Learned estimates of DFT results

When La2ICl5 [#6] is calculated with ML-hybrid DFT (HSE06), the estimated Eg is 4.56 eV.
When Rh8Sn6In3Mg3 [#160] is calculated with ML-hybrid DFT (HSE06), the estimated Eg is 0.00 eV.
When (ClO2F)2·HF [#1] is calculated with ML-hybrid DFT (HSE06), the estimated Eg is 5.30 eV.
We ran ML-G0W0 with spin-orbit coupling on CsSb [#14] and found that its estimated Eg is 1.45 eV.
When PbRbF3 [#38] is calculated with ML-hybrid DFT (HSE06), the estimated Eg is 4.64 eV.
We ran ML-hybrid DFT (HSE06) on K2LiCa6Ni4H18 [F-43m] and found that its estimated Eg is 0.00 eV.
We ran ML-hybrid DFT (HSE06) on VSe4 [#124] and found that its estimated Eg is 0.00 eV.
We ran ML-hybrid DFT (HSE06) on HgCuS2 [#65] and found that its estimated Eg is 0.00 eV.
We ran ML-G0W0 with spin-orbit coupling on Ge4TeS3 [#31] and found that its estimated Eg is 1.00 eV.
We ran ML-GW (G0W0@r2SCAN) on WNa3RbO5 [#1] and found that its estimated Eg is 6.39 eV.
When ZnCu3Cs2F10 [#2] is calculated with ML-hybrid DFT (HSE06), the estimated Eg is 4.52 eV.
We ran ML-hybrid DFT (HSE06) on NO2PF6 [#65] and found that its estimated Eg is 5.27 eV.
We ran ML-hybrid DFT (HSE06) on CaTcO4F [C2/c] and found that its estimated Eg is 4.66 eV.
We ran ML-hybrid DFT (HSE06) on CsSbSe2 [Pnma] and found that its estimated Eg is 2.02 eV.
When Si11AsP3 [#216] is calculated with ML-hybrid DFT (HSE06), the estimated Eg is 0.86 eV.
We ran ML-hybrid DFT (HSE06) on Pb8Eu8SeSO14 [#6] and found that its estimated Eg is 0.23 eV.
We ran ML-hybrid DFT (HSE06) on C40H28Ta2NiO6 [#2] and found that its estimated Eg is 2.51 eV.
When Yb7Si9GeN18 [#4] is calculated with ML-PBE0, the estimated Eg is 2.52 eV.
We ran ML-hybrid DFT (HSE06) on W6LiCCl18 [#14] and found that its estimated Eg is 1.03 eV.
When Zr2NaSbN2 [#164] is calculated with ML-hybrid DFT (HSE06), the estimated Eg is 0.00 eV.
When YCeNa2Se4 [#10] is calculated with ML-GW (G0W0@r2SCAN), the estimated Eg is 2.06 eV.
We ran ML-hybrid DFT (HSE06) on CdCuRb2F6 [#123] and found that its estimated Eg is 3.12 eV.
When AlHf4Te2Se9 [#156] is calculated with ML-hybrid DFT (HSE06), the estimated Eg is 0.00 eV.
We ran ML-hybrid DFT (HSE06) on CuC8H16Se4I [#14] and found that its estimated Eg is 3.16 eV.